A nitrogen-on-sulfur substitution (N_S) in tetragonal PdS (P4_2/m) was studied in ML-r²SCAN with HSE06 band edges (remark: further charges may be stable), where its (-/0) defect level above the top of the valence band equals 0.66 eV.
Ni on As's site in LiAsSe2 (Cc) was studied in ML-DD-RSH-CAM (remark: further charges may be stable), where its (-/0) defect level above the top of the valence band equals 0.42 eV.
Sc on Rb's site in RbBeScS3 (Cmcm) was studied in ML-HSE06 (remark: further charges may be stable), where its (-/0) defect level above the top of the valence band equals 3.01 eV.
Cd vacancy in Na3Cd2BiW2O11 (P1) was studied in ML-r²SCAN with HSE06 band edges (remark: further charges may be stable), where its (-/0) defect level above the top of the valence band equals 0.82 eV.
Within ML-HSE06, a carbon-on-phosphorus substitution (C_P) in monoclinic Ba3SnP3 (P2_1/c) (remark: further charges may be stable) is found to have a (-/0) defect level above the top of the valence band of 0.35 eV.
Within ML-r²SCAN with HSE06 band edges, a nitrogen-on-oxygen substitution (N_O) in triclinic Na2HfSi2O7 (P-1) (remark: further charges may be stable) is found to have a (-/0) defect level above the top of the valence band of 2.37 eV.
An oxygen-site vacancy (V_O) in monoclinic Rb2CdO2 (P2_1/c) was studied in ML-r²SCAN with HSE06 band edges (remark: further charges may be stable), where its (-/0) defect level above the top of the valence band equals 2.89 eV.
Within ML-r²SCAN+rVV10 with HSE06 band edges, an oxygen-on-phosphorus substitution (O_P) in trigonal BaMg2P2 (P-3m1) (remark: further charges may be stable) is found to have a (-/0) defect level above the top of the valence band of 1.93 eV.
Within ML-r²SCAN with HSE06 band edges, a magnesium-on-yttrium substitution (Mg_Y) in tetragonal BaY2PtO5 (P4/mbm) (remark: further charges may be stable) is found to have a (-/0) defect level above the top of the valence band of 0.62 eV.
A tellurium antisite on the scandium site (Te_Sc) in orthorhombic BaYScTe4 (Pnma) was studied in ML-r²SCAN with HSE06 band edges (remark: further charges may be stable), where its (-/0) defect level above the top of the valence band equals 0.61 eV.
A hafnium-on-tantalum substitution (Hf_Ta) in monoclinic InTaO4 (P2/c) was studied in ML-HSE06 (remark: further charges may be stable), where its (-/0) defect level above the top of the valence band equals 0.86 eV.
A silicon-on-phosphorus substitution (Si_P) in cubic ordered AlAs0.25P0.75 (P-43m) was studied in ML-r²SCAN+rVV10 with HSE06 band edges (remark: further charges may be stable), where its (-/0) defect level above the top of the valence band equals 0.62 eV.